# Estimates from a network trained on simulations for materials that may not exist (not first-principles results)

Formula  Symmetry  Case  Functional  Remark  Result
amorphous Ge24Sb12S64  -  -  ML-r2SCAN+D3  a learned potential made the glass  predicted band gap excluding tail states 2.29 eV
CuAuIn2S4  Fmm2  Mg on Cu's site, in the growth that favours it most  ML-r2SCAN with HSE06 band edges  further charges may be stable  formation energy with the Fermi level at midgap 0.35 eV
orthorhombic Cs2WS4  Pnma, no. 62  (001) face, from the bulk band edges  ML-r2SCAN+rVV10  -  ionisation energy 5.23 eV
K12NdSm3I18Br6  P21/c  -  ML-hybrid DFT (HSE06)  4f levels left out  predicted bandgap energy 4.22 eV
tetragonal Ta3Ru2  P4/nmm, no. 129  -  ML-r2SCAN, quasi-harmonic to first order  -  r2SCAN-calculated average linear thermal expansivity at room temperature 6.4 10⁻⁶/K
CuSe2 on Si(111), with segregated La  -  -  ML-DFT (r2SCAN)  -  interfacial energy σ -0.62 J/m^2
Ba12Sc6Al5Ni8Pt9  Pmc21  -  ML-DFT (r2SCAN)  -  shear modulus μ 18.3 GPa
(B,Ra)Ox-inserted amorphous SiO2/HfO2 (inserted cations: 75% B, 25% Ra)  -  -  ML-DFT (r2SCAN)  a learned potential made the glass; this method failed a lab check; the HfO2 is largely crystalline  gate threshold voltage shift -0.689 V
tetragonal AgGa2AsSe2  I-4m2, no. 119  silicon-on-arsenic substitution  ML-hybrid DFT (HSE06)  further charges may be stable  acceptor ionization energy (0/-) 0.12 eV
rhombohedral Sr2LuTaO6  R-3m, no. 166  -  ML-PBE0  -  clamped-ion dielectric permittivity ε(∞) 3.76
monoclinic Y2TiN2  C2, no. 5  -  ML-DFT (r2SCAN)  -  ρ(300 K) 56 uOhm cm
orthorhombic MgInSiN3  C222_1, no. 20  (110) face  ML-r2SCAN+rVV10  -  ionisation energy 5.17 eV
monoclinic Y2Zn2S5  C2/c, no. 15  -  ML-DFT (r2SCAN)  -  effective mass of electrons 0.78 m_0
orthorhombic Ca3In4Ga13Ni2  Immm, no. 71  -  ML-DFT (r2SCAN)  -  predicted bandgap energy 0.00 eV
orthorhombic Ca6(NH2)2Ge5  Immm, no. 71  -  ML-r2SCAN+D4  -  predicted bandgap energy 0.00 eV
rhombohedral Na2BaMg2Ge2  R-3m, no. 166  -  ML-DFT (PBEsol)  -  ρ(300 K) 94 uOhm cm
Sr3As4 (010) grown on SiC (111)B [F-43m]  -  -  ML-r2SCAN+rVV10 with HSE06 band edges  -  valence band offset ΔEv (positive if lower in the substrate) 0.78 eV
monoclinic GeMo2N4  Cm, no. 8  -  ML-DFT (PBEsol)  -  predicted bandgap energy 0.00 eV
tetragonal Mg2BeSe2Br2  P-4m2, no. 115  -  ML-DFT (r2SCAN)  -  effective mass of electrons 0.32 m_0
tetragonal YNpGa2Co4Rh2  I4mm, no. 107  -  ML-DFT (r2SCAN)  -  shear modulus μ 55 GPa
Cu2SnTe3 (010)/MgH2 (110)  -  -  ML-r2SCAN+rVV10 with HSE06 band edges  this method failed a lab check  n-SBH 1.76 eV
orthorhombic LaAuZn2  Cmcm, no. 63  (001) face  ML-r2SCAN+rVV10  -  vacuum work function 3.80 eV
BiAlO3/KTa0.75Sb0.25O3, coherently strained to (001)-oriented La0.5Bi0.5Ga0.75In0.25O3  -  -  an ML model of a dielectric-dependent hybrid with spin–orbit coupling  this method failed a lab check  valence band offset ΔEv (positive if lower in the second layer) 0.94 eV
tetragonal CuAlCl4  P-42c, no. 112  oxygen-on-chlorine substitution  ML-r2SCAN with HSE06 band edges  further charges may be stable  acceptor ionization energy (0/-) 1.89 eV